According to ML-DFT-r2SCAN, the gadolinium technetium carbide GdTc3C9 (P2/m, monoclinic) has a bare plasma frequency ωpl of 2.12 eV.

According to ML-DFT-r2SCAN, La6Sc7Zn2Ga12 (P2) has a bare plasma frequency ωpl of 1.79 eV.